A fitted model's guesses

formula & space group & theory & imaginary part of the dielectric constant due to interband transitions at 5 eV \\
\hline
Ca$_2$Sc$_6$Ga$_3$Sn$_{12}$GeAu$_{16}$ & I-4m2 & ML-DFT (r2SCAN) & 6.17 \\
Zr$_2$Mg$_2$Cu & Ibam & ML-DFT (r2SCAN) & 6.05 \\
Er$_7$Co$_{13}$Ag$_7$Ge$_{10}$ & Pmmn & ML-DFT (r2SCAN) & 8.31 \\
SbP$_2$ & C2/m & ML-r2SCAN+rVV10 & 12.9 \\
MgTi$_8$Pd$_6$Pt & Cmce & ML-DFT (r2SCAN) & 10.2 \\
CaYPd$_4$Sn$_2$ & P-6m2 & ML-DFT (r2SCAN) & 7.03 \\
Ba2MoGa3Ge4 & P-4m2 & ML-DFT (r2SCAN) & 8.42 \\
La$_5$Al$_4$ & C2/m & ML-DFT (r2SCAN) & 6.01 \\